Approximate values: calculated results with some random noise added.

Approximate DFT-HSE06 | the (S_C + P_Si) complex in 4H-SiC | E(+2/+3) - E_VBM | about 1.39 eV
For the separation work of hexagonal Hf (10-11)/tetragonal Pr2O2Te (103) (remark: this method failed a lab check: work of separation), approximate r2SCAN+rVV10 yields about 1.62 J m-2.
The approximate DFT-HSE06 functional places the binding energy for neutral defects (> 0 is attractive) for the (Sn_Zn + In_Zn) complex in ZnO at about 0.17 eV.
The entry for the (Si_Al + C_O) complex in α-Al2O3 (R-3c) records the approximate PBE0 acceptor ionization energy (-1/0) as about 5.12 eV.
The approximate DFT-HSE06 prediction for the E_CBM - E(+1/+2) of the (Va_O + Al_Zr) complex in m-ZrO2 is about 4.31 eV.
Checked the approximate DFT-r2SCAN migration energy along [0 0 1] for Br migration by the interstitial mechanism in HfSiO4 (I41/amd, zircon-type, charge +1) and got 0.8 eV.
